Approximate values from a learned model for possibly hypothetical materials (not first-principles results):

* orthorhombic AsBaMg (space group Cmcm): ML-DFT-HSE06 predicted band gap Eg 0.00 eV
* monoclinic S3Tl2 (space group Cm): ML-DD-r2SCANH predicted band gap Eg 1.48 eV
* Ti3Ga7RuO18 (space group P3m1): ML-DFT-HSE06 predicted band gap Eg 2.31 eV
* tetragonal Ge4HfO22Pt3Sr6 (space group I41/acd): ML-DFT-HSE06 predicted band gap Eg 3.19 eV
* monoclinic AgAlCaF6 (space group Cc): ML-DFT-HSE06 predicted band gap Eg 5.04 eV
* Rb3ZrSc3HSe8 (space group C2/c): ML-HSE06+D3 predicted band gap Eg 1.30 eV
* monoclinic Mg2Mn3O8 (space group Cm): ML-DFT-HSE06 predicted band gap Eg 3.36 eV
* trigonal Mn4Nb2O9 (space group P-3c1): ML-DFT-HSE06 predicted band gap Eg 3.45 eV
* trigonal Ag2LaScSn2 (space group P3m1): ML-DFT-HSE06 predicted band gap Eg 0.00 eV
* trigonal KMg2S4Y (space group P-3m1): ML-G0W0 with spin-orbit coupling predicted band gap Eg 4.34 eV
* triclinic C13H9ClO (space group P-1): ML-DFT-HSE06 predicted band gap Eg 3.29 eV
* tetragonal TeZnZr (space group P4/nmm): ML-DFT-HSE06 predicted band gap Eg 0.00 eV
* rhombohedral Cd3In2S6 (space group R3): ML-DFT-HSE06 predicted band gap Eg 2.20 eV
* orthorhombic BaCaMgTe3 (space group Pnma): ML-DFT-HSE06 predicted band gap Eg 2.27 eV
* orthorhombic Al3Cu3Mo2O13 (space group P212121): ML-DFT-HSE06 predicted band gap Eg 2.05 eV
* monoclinic Al2As2Ba2O13U (space group C2/m): ML-DFT-HSE06 predicted band gap Eg 3.90 eV
* BaMn4Cl12 (space group Im-3): ML-DFT-HSE06 predicted band gap Eg 0.00 eV
* orthorhombic Al8CsCuNi9S3Se19 (space group Cmcm): ML-DFT-HSE06 predicted band gap Eg 1.82 eV
* ErNb6S8 (space group P-3): ML-DFT-HSE06 (remark: 4f levels left out) predicted band gap Eg 0.00 eV
* rhombohedral O12UY6 (space group R-3): ML-DFT-HSE06 predicted band gap Eg 3.69 eV
* CrThNbO6 (space group R3m): ML-DFT-HSE06 predicted band gap Eg 3.82 eV
* orthorhombic CaHoInO4 (space group Pnma): ML-DFT-HSE06 (remark: 4f levels left out) predicted band gap Eg 4.34 eV
* orthorhombic Ba5SSe3Te2 (space group C222): ML-DFT-HSE06 predicted band gap Eg 1.79 eV
* monoclinic CdGa4O7 (space group C2/c): ML-DFT-HSE06 predicted band gap Eg 3.68 eV
* trigonal N3O18Ta9W2 (space group P3c1): ML-DFT-HSE06 predicted band gap Eg 0.76 eV
* monoclinic AgAsO4 (space group C2/c): ML-DFT-HSE06 predicted band gap Eg 2.78 eV
* triclinic CuMgO19Ti4V9 (space group P-1): ML-DFT-HSE06 predicted band gap Eg 1.57 eV
* orthorhombic AgAu2O4P (space group I222): ML-DFT-HSE06 predicted band gap Eg 1.64 eV
* Zn3In2Te6 (space group C2): ML-DFT-HSE06 predicted band gap Eg 1.64 eV
* rhombohedral O6PmPr3 (space group R-3): ML-DFT-HSE06 (remark: 4f levels left out) predicted band gap Eg 5.36 eV
* monoclinic C12F27HgLiRb3 (space group P21): ML-DFT-HSE06 predicted band gap Eg 4.07 eV
* rhombohedral KMgO4SnTl (space group R3c): ML-DFT-HSE06 predicted band gap Eg 3.83 eV